Estimates, from a fitted model

# ML-estimated Young's modulus [GPa]; ML-estimated thermal conductivity λ [W/m·K]; ML-estimated Debye θ [K]; ML-estimated enthalpy of formation from the elements [eV per atom]; ML-estimated bulk modulus [GPa]
Ti0.8Nb0.2Si (Fm-3m), 276, 16.8, 609, -0.78, 153
TiMnSi2, 267, 6.0, 626, -0.59, 157
Sn4Mn6GeC3, 122, 6.5, 316, -0.08, 95
Ta4GaC3 (P63/mmc), 342, 21.3, 435, -0.66, 257
Ni2CdTiSb2, 121, 3.02, 299, -0.46, 99
Ti0.46Hf0.54N, 427, 42.2, 556, -1.88, 271
EuH6C6Hf4, 178, 6.1, 411, -0.62, 116
Li3.12As0.95V0.05O4 (Pnma), 91, 4.54, 553, -2.18, 63
Ag2S0.98O0.02, 35.6, 0.387, 161, -0.11, 68
Mo7Fe6, 271, 8.2, 439, 0.01, 253
CsTe2, 21.2, 0.59, 122, -0.70, 14.2
Yb1.05Fe0.95Si2O7, 174, 4.78, 513, -3.04, 140
Zr3Ca2Ge2N3, 208, 16.2, 466, -1.35, 126
NiAlCa (Fm-3m), 88, 31.6, 361, -0.39, 66
Si0.96Ge0.04, 148, 45.5, 598, -0.05, 93
Zr2V2C3N, 403, 17.3, 733, -0.97, 241
Sr0.6Ca0.4Al2Ge2, 91, 4.06, 340, -0.45, 61
Ti0.4W0.6C, 515, 31.3, 642, -0.51, 347
ZnPtO2, 167, 47.2, 353, -1.09, 195
Ni2CO4, 174, 5.8, 576, -1.42, 143
Zr0.73Al0.27N, 398, 40.7, 640, -1.81, 230
CrGe2, 206, 3.87, 467, -0.04, 118
Ni0.8Rh0.2, 225, 74, 426, -0.02, 196
Er0.667Yb0.667Ho0.0667Tm0.6003Si2O7, 190, 3.92, 483, -3.54, 150